Neural-network predictions for real and hypothetical materials (not first-principles results)

P63/mmc Ti2AlN(0001) on Pbca PdS2(001) by ML-r²SCAN+rVV10 (remark: this method failed a lab check) -> W_sep 3.7 J m⁻²